ScLiS<sub>2</sub> (Pnma, No. 62) (at 300 K) was studied in ML-r2SCAN+rVV10, where its lattice contribution to thermal conductivity in the isotopically pure limit equals 4.9 W m-1 K-1.
AgBiMo2O8 (I-4) (at 300 K) was studied in ML-r2SCAN, where its lattice contribution to thermal conductivity in the isotopically pure limit equals 1.11 W m-1 K-1.
GaNiLa<sub>3</sub>S<sub>7</sub> (P6<sub>3</sub>, No. 173) (at 300 K) was studied in ML-r2SCAN, where its lattice contribution to thermal conductivity in the isotopically pure limit equals 1.71 W m-1 K-1.
ordered SrSe<sub>0.25</sub>Te<sub>0.75</sub> (Pm-3m, No. 221) was studied in ML-r2SCAN, where its lattice contribution to the thermal conductivity at 300 K (directional average, single isotope per element, r2SCAN + BTE) equals 7.5 W m-1 K-1.
Within ML-r2SCAN, Ba<sub>2</sub>GeZrN<sub>4</sub> (Pmc2<sub>1</sub>, No. 26) is found to have a lattice contribution to the thermal conductivity at 300 K (directional average, single isotope per element, r2SCAN + BTE) of 2.88 W m-1 K-1.
Within ML-r2SCAN+rVV10, ordered AgSn<sub>0.5</sub>Ge<sub>0.5</sub>S<sub>2</sub> (Ama2, No. 40) (temperature: 300) is found to have a lattice contribution to the thermal conductivity at 300 K (directional average, single isotope per element, r2SCAN + BTE) of 0.50 W m-1 K-1.
Within ML-r2SCAN+rVV10, CuScCs<sub>2</sub>P<sub>2</sub> (P-4m2, No. 115) (temperature: 300) is found to have a lattice contribution to the thermal conductivity at 300 K (directional average, single isotope per element, r2SCAN + BTE) of 1.87 W m-1 K-1.
Within ML-r2SCAN+rVV10, Rb2LiInBr6 (Fm-3m) is found to have a lattice contribution to the thermal conductivity at 300 K (directional average, single isotope per element, r2SCAN + BTE) of 0.55 W m-1 K-1.
Ba<sub>15</sub>TeS<sub>12</sub>O<sub>2</sub> (Immm, No. 71) (at 300 K) was studied in ML-r2SCAN+rVV10, where its lattice contribution to thermal conductivity in the isotopically pure limit equals 1.92 W m-1 K-1.
AgV<sub>2</sub>ScSr<sub>2</sub>Se<sub>8</sub> (Cm, No. 8) (temperature: 300) was studied in ML-r2SCAN, where its lattice contribution to the thermal conductivity at 300 K (directional average, single isotope per element, r2SCAN + BTE) equals 0.61 W m-1 K-1.
Within ML-r2SCAN, BaYON (Pna21) (temperature: 300) is found to have a lattice contribution to the thermal conductivity at 300 K (directional average, single isotope per element, r2SCAN + BTE) of 4.4 W m-1 K-1.
CuNaGeO<sub>3</sub> (C2, No. 5) (temperature: 300) was studied in ML-r2SCAN, where its lattice contribution to the thermal conductivity at 300 K (directional average, single isotope per element, r2SCAN + BTE) equals 3.8 W m-1 K-1.
Within ML-r2SCAN, DyBeRbP<sub>2</sub>O<sub>8</sub> (P-1, No. 2) (at 300 K) is found to have a lattice contribution to thermal conductivity in the isotopically pure limit of 2.06 W m-1 K-1.
PtPdS<sub>2</sub> (P2<sub>1</sub>2<sub>1</sub>2<sub>1</sub>, No. 19) (at 300 K) was studied in ML-r2SCAN, where its lattice contribution to thermal conductivity in the isotopically pure limit equals 27.3 W m-1 K-1.
Y3Ga5O12 (Ia-3d) was studied in ML-r2SCAN, where its lattice contribution to the thermal conductivity at 300 K (directional average, single isotope per element, r2SCAN + BTE) equals 8.3 W m-1 K-1.
Within ML-r2SCAN+rVV10, LaNaP<sub>2</sub>S<sub>6</sub> (P-31c, No. 163) is found to have a lattice contribution to the thermal conductivity at 300 K (directional average, single isotope per element, r2SCAN + BTE) of 1.33 W m-1 K-1.
La<sub>2</sub>MnS<sub>4</sub> (Fd-3m, No. 227) (at 300 K) was studied in ML-r2SCAN, where its lattice contribution to thermal conductivity in the isotopically pure limit equals 4.2 W m-1 K-1.
octalithium stannate (Li<sub>8</sub>SnO<sub>6</sub>) (P1, No. 1) was studied in ML-r2SCAN, where its lattice contribution to the thermal conductivity at 300 K (directional average, single isotope per element, r2SCAN + BTE) equals 4.0 W m-1 K-1.
ZnBeY<sub>4</sub>Te<sub>8</sub> (P2/m, No. 10) was studied in ML-r2SCAN+rVV10, where its lattice contribution to the thermal conductivity at 300 K (directional average, single isotope per element, r2SCAN + BTE) equals 1.08 W m-1 K-1.
AuLaBaSe<sub>2</sub>S (Cmcm, No. 63) (temperature: 300) was studied in ML-r2SCAN, where its lattice contribution to the thermal conductivity at 300 K (directional average, single isotope per element, r2SCAN + BTE) equals 1.14 W m-1 K-1.
Within ML-r2SCAN+rVV10, ZrSnTe4 (Cmc21) (temperature: 300) is found to have a lattice contribution to the thermal conductivity at 300 K (directional average, single isotope per element, r2SCAN + BTE) of 2.74 W m-1 K-1.
TiPbO4 (Cmmm) (at 300 K) was studied in ML-r2SCAN, where its lattice contribution to thermal conductivity in the isotopically pure limit equals 9.6 W m-1 K-1.
ErOBr (P4/nmm, No. 129) (temperature: 300) was studied in ML-r2SCAN+rVV10, where its lattice contribution to the thermal conductivity at 300 K (directional average, single isotope per element, r2SCAN + BTE) equals 6.8 W m-1 K-1.
Within ML-r2SCAN, potassium magnesium phosphate (KMgPO<sub>4</sub>) (P2<sub>1</sub>/c, No. 14) (temperature: 300) is found to have a lattice contribution to the thermal conductivity at 300 K (directional average, single isotope per element, r2SCAN + BTE) of 0.89 W m-1 K-1.
Within ML-r2SCAN, YZnAsS (R3m, No. 160) is found to have a lattice contribution to the thermal conductivity at 300 K (directional average, single isotope per element, r2SCAN + BTE) of 4.7 W m-1 K-1.
Within ML-r2SCAN, CuAgSb<sub>2</sub>S<sub>4</sub> (P2<sub>1</sub>/m, No. 11) (at 300 K) is found to have a lattice contribution to thermal conductivity in the isotopically pure limit of 0.93 W m-1 K-1.
Within ML-r2SCAN, Tl2Li2Hg2Mg3Ge4S16 (I-42d) (temperature: 300) is found to have a lattice contribution to the thermal conductivity at 300 K (directional average, single isotope per element, r2SCAN + BTE) of 0.43 W m-1 K-1.
Within ML-r2SCAN, NaLaGe2O6 (Pmc21) (at 300 K) is found to have a lattice contribution to thermal conductivity in the isotopically pure limit of 4.4 W m-1 K-1.
Within ML-r2SCAN+U, PbAsO<sub>3</sub> (P4mm, No. 99) (at 300 K) is found to have a lattice contribution to thermal conductivity in the isotopically pure limit of 2.95 W m-1 K-1.
ordered Ga<sub>0.25</sub>In<sub>0.75</sub>P (P-43m, No. 215) (temperature: 300) was studied in ML-r2SCAN+rVV10, where its lattice contribution to the thermal conductivity at 300 K (directional average, single isotope per element, r2SCAN + BTE) equals 53 W m-1 K-1.
AgCd2InSe2S2 (Cm) was studied in ML-r2SCAN+rVV10, where its lattice contribution to the thermal conductivity at 300 K (directional average, single isotope per element, r2SCAN + BTE) equals 0.84 W m-1 K-1.
NpCoCsSe<sub>3</sub> (Cmcm, No. 63) (at 300 K) was studied in ML-r2SCAN+rVV10, where its lattice contribution to thermal conductivity in the isotopically pure limit equals 1.95 W m-1 K-1.